# Learned estimates of DFT results for real and hypothetical materials (not simulated directly)

ML-r2SCAN run on YGa2N3 (space group Cmc21) finished: isotopically pure average lattice thermal conductivity at room temperature (r2SCAN, BTE) = 18 W/m·K
ML-r2SCAN run on calcium beryllium phosphide (CaBe2P2) (space group P-3m1) finished: ε_elec from r2SCAN = 9